## TiTeO4 in I-42d
ML-r²SCAN+D4 results
remark: without LO-TO splitting
highest optical phonon frequency at Γ: 824 cm^-1

## PtCu<sub>6</sub>Au in No. 123
ML-DFT-r2SCAN results
direction-averaged coefficient of linear thermal expansion (CLTE) at 300 K: 14 10⁻⁶/K

## amorphous SiO<sub>2</sub>/HfO<sub>2</sub> interface modified by an oxide layer of 75 at.% Sn and 25 at.% Ce on a cation basis
ML-DFT-r2SCAN results
remark: a learned potential made the glass; this method failed a lab check; the HfO2 is largely crystalline
threshold voltage shift: -0.17 V

## amorphous W7Al4S89
ML-r²SCAN with HSE06's shift results
remark: a learned potential made the glass; this method failed a lab check
predicted Tauc gap energy E<sub>T</sub>: 2.0 eV

## ScMnCu in No. 107, (103) surface
an ML model of the study of adsorption in HSE06 (starting from r²SCAN's structures) results
HSE06 adsorption energy of N: -2.3 eV

## GeSb<sub>2</sub>Se<sub>7</sub> in No. 14
ML-DFT-HSE06 results
electronic contribution to the dielectric constant: 7.7

## ZnO/Mg<sub>0.375</sub>Cd<sub>0.1875</sub>Zn<sub>0.4375</sub>O interface, strained to ZnO (0001)
ML-HSE06 + spin-orbit coupling results
remark: this method failed a lab check
conduction-band edge of Mg<sub>0.375</sub>Cd<sub>0.1875</sub>Zn<sub>0.4375</sub>O above that of ZnO: 0.0 eV

## FeCo7Si16 in Fm-3m, Fe migration by the vacancy mechanism, path: the easiest
ML-r²SCAN on a learned potential's paths results
migration barrier E<sub>m</sub>: 3.5 eV

## Sr<sub>2</sub>YScS<sub>5</sub> in No. 62
ML-r²SCAN+rVV10 results
predicted electronic band gap: 2.0 eV

## GaAs<sub>1−x</sub>Sb<sub>x</sub> (x = 0.0625)/In<sub>0.3125</sub>Ga<sub>0.6875</sub>As<sub>0.6875</sub>P<sub>0.3125</sub> interface, strained to Si<sub>0.75</sub>Ge<sub>0.25</sub> (001)
ML-HSE06 + spin-orbit coupling results
remark: this method failed a lab check
conduction-band edge of In<sub>0.3125</sub>Ga<sub>0.6875</sub>As<sub>0.6875</sub>P<sub>0.3125</sub> above that of GaAs<sub>0.9375</sub>Sb<sub>0.0625</sub>: -0.1 eV

## La<sub>6</sub>MgGa<sub>2</sub> in No. 71
ML-DFT-r2SCAN results
E<sub>form</sub>: -0.3 eV per atom

## amorphous Hf61Zr32Al7 oxide
ML-DFT-r2SCAN results
remark: a learned potential made the glass
static k value: 20